| formula | space group | system | theory | remark | result |
|---|---|---|---|---|---|
| Ba2Sr3Au4 | P21/c, no. 14 | - | ML-DFT (r2SCAN) | - | plasma frequency 1.92 eV |
| Mn3Cu11(010) surface | Immm, no. 71 | - | ML-RPBE | - | adsorption energy of H by RPBE -0.20 eV |
| junction between AlAs1−xPx (x = 0.625) and AlAs1−xSbx (x = 0.625) on a (001) In0.25Al0.75As substrate | - | - | ML-HSE06+SOC | this method failed a lab check | hole barrier from the first layer into the second -0.92 eV |
| InFeP4O13 | P21/c, no. 14 | - | ML-DFT (r2SCAN) | without LO-TO splitting | highest zone-center phonon 1310 cm-1 |
| Ba2BiInO6 | Fm-3m, no. 225 | - | ML-hybrid DFT (HSE06) | - | predicted band gap 0.82 eV |
| CdInAsTe | R3m | Cd vacancy, in the growth that favours it most | ML-r²SCAN+rVV10 with HSE06 band edges | further charges may be stable | formation energy with Fermi level in mid gap 1.70 eV |
| Si3S4 | R-3m | (0001) surface | an ML model of the study of adsorption in HSE06 (starting from r²SCAN+rVV10's structures) | - | adsorption energy of O by HSE06 1.73 eV |
| Sr8In2Ir15Ru7 | I4/mmm, no. 139 | - | ML-DFT (r2SCAN) | - | plasma frequency 2.78 eV |